Estimates for ideal, clean interfaces

With surrogate r2SCAN+rVV10, we obtain for TiC (100)/TiB (101) a work of separation of 3.6 J/m². Calculations on InSe (0001) [P6₃/mmc]/CaGeN₂ (100) with surrogate r2SCAN+rVV10 yield a work of separation of 0.48 J/m². With surrogate r2SCAN+rVV10, we obtain for hexagonal MoTe₂ (0001)/Ba₂BiSbO₆ (112̄0) a work of separation of 0.32 J/m². With surrogate r2SCAN+rVV10, we obtain for W (110) on a TiB (101) substrate (remark: this method has passed no lab check, and failed one on pairs that react) a work of separation of 4.45 J/m².